According to ML-r2SCAN meta-GGA, the monoclinic AlYbP₂O₈ (112̄) surface (C2/m) has an E_surf of 0.77 J m⁻².
According to ML-r2SCAN+rVV10, the orthorhombic Mo₅Ta₆Ti (021) surface (Cmmm) has an E_surf of 3.28 J m⁻².
According to ML-r2SCAN+rVV10, the (010) face of orthorhombic Nd₂O₃ (neodymium oxide) (Pccn) has an E_surf of 1.29 J m⁻².
At the ML-r2SCAN meta-GGA level, the trigonal MgSi₄C₄O (011̄3) surface (P3̄m1) shows an E_surf of 2.96 J m⁻².
According to ML-r2SCAN meta-GGA, the cubic Sn₂Pd₆Ca₃ (211) surface (Im3̄m) has an E_surf of 1.05 J m⁻².
At the ML-r2SCAN+rVV10 level, the hexagonal AlNiNd₃S₇ (112̄0) surface (P6₃) shows an E_surf of 0.94 J m⁻².
At the ML-r2SCAN meta-GGA level, the monoclinic GaAu₂Ca₈ (001) surface (Cm) shows an E_surf of 0.55 J m⁻².
According to ML-r2SCAN meta-GGA, the monoclinic Sr₃K₂Br₈ (101̄) surface (C2/m) has an E_surf of 0.15 J m⁻².
According to ML-r2SCAN meta-GGA, the (101̄7) face of rhombohedral NaYO₂ (sodium yttrium oxide) (R3̄m) has an E_surf of 0.91 J m⁻².
At the ML-r2SCAN+rVV10 level, the (01-15) surface of La2ZrC2 (R-3m) shows an E_surf of 0.99 J m⁻².
According to ML-r2SCAN+rVV10, the monoclinic SnTi₁₂Pb₇O₃₂ (110) surface (Cm) has an E_surf of 0.91 J m⁻².
According to ML-r2SCAN meta-GGA, the monoclinic Ir₂Rh₄Fe₃ (311̄) surface (C2/m) has an E_surf of 2.27 J m⁻².
At the ML-r2SCAN meta-GGA level, the hexagonal Fe₁₅NiAs₄Rh₄ (112̄0) surface (P6̄m2) shows an E_surf of 1.62 J m⁻².
At the ML-r2SCAN meta-GGA level, the orthorhombic Cu₃Mo₂Si₂ (210) surface (Ibam) shows an E_surf of 1.92 J m⁻².
According to ML-DFT (PBEsol), the (01-13) surface of Ca2NiAl2Si3 (P3m1) has an E_surf of 1.06 J m⁻².
At the ML-r2SCAN meta-GGA level, the orthorhombic PaFeBa₄O₈ (110) surface (Cmmm) shows an E_surf of 0.78 J m⁻².